ML-HSE06 predicts that CsH2TaO4 (space group Cm) has an estimated energy gap of 6.0 eV.

ML-HSE06 predicts that Li8Ta6O19 (space group R-3) has an estimated energy gap of 5.4 eV.

ML-HSE06 gives CaIn3BAuF22 (space group Ama2, no. 40) an estimated energy gap of 2.5 eV.

ML-HSE06 gives Sc6Ta2Al10In2Ru (space group P-62m, no. 189) an estimated energy gap of 0.0 eV.

ML-HSE06 predicts that Rb4OsO4 (space group I4/m, no. 87) has an estimated energy gap of 2.3 eV.

ML-HSE06 gives CoGeOS (space group P2_1/m, no. 11) an estimated energy gap of 1.5 eV.

ML-HSE06 gives Th7Ge2S6 (space group Ibam, no. 72) an estimated energy gap of 0.0 eV.

ML-G0W0 with spin-orbit coupling gives LiUVO6 (space group P2_1/c, no. 14) an estimated energy gap of 4.6 eV.

ML-HSE06 gives YBiO2Se (space group I4_1/amd, no. 141) an estimated energy gap of 2.0 eV.

ML-HSE06 gives GaAlSe3 (space group P2_1/c, no. 14) an estimated energy gap of 2.7 eV.

ML-GW (G0W0 from r2SCAN) gives Ag(TeO3)F (space group P2_1/c, no. 14) an estimated energy gap of 2.2 eV.

ML-HSE06 gives Zr4GaAlC2 (space group P-6m2, no. 187) an estimated energy gap of 0.0 eV.

ML-HSE06 predicts that Ca7TaHf2N9 (space group P2_1/m, no. 11) has an estimated energy gap of 1.9 eV.

ML-HSE06 predicts that NaHfO(PO4) (space group C2/c, no. 15) has an estimated energy gap of 6.6 eV.

ML-HSE06 gives KBaCaLaTi4O12 (space group Amm2, no. 38) an estimated energy gap of 3.6 eV.

ML-GW (G0W0 from r2SCAN) gives bismuth telluride (Bi2Te3) (space group C2/m, no. 12) an estimated energy gap of 0.6 eV.